Estimated by a model fitted to DFT

| formula | functional | remark | work of interfacial separation [J/m2] |
|---|---|---|---|
| Pnma Ni2Si(100) on an I4/mcm Mo5Ge3(110) substrate | ML-predicted r2SCAN+rVV10 | - | 3.99 |
| P4_2/mnm FeGa3(001) on a R-3m B(10-11) substrate | ML-predicted r2SCAN+rVV10 | - | 2.46 |
| Pa-3 RuTe2(111) on a R-3m TlBiTe2(0001) substrate | ML-predicted r2SCAN+rVV10 | - | 0.67 |
| Im-3m W(100) on a Pm-3m ScPt(110) substrate | ML-predicted r2SCAN+rVV10 | - | 3.99 |
| Cmc2_1 Sr2Nb2O7(010) on a Fm-3m Rb2Se(110) substrate | ML-predicted r2SCAN+rVV10 | - | 0.72 |
| I4/mcm Pt3Ge(211) on a P6_3/mmc La(0001) substrate | ML-predicted r2SCAN+rVV10 | - | 3.96 |
| R-3m RbYS2(10-14) on a R-3m RbNdS2(10-14) substrate | ML-predicted r2SCAN+rVV10 | - | 0.97 |
| I4/mmm MoSi2(101) on Pnnm RuAs2(010) | ML-predicted r2SCAN+rVV10 | this method failed a lab check: work of separation | 2.3 |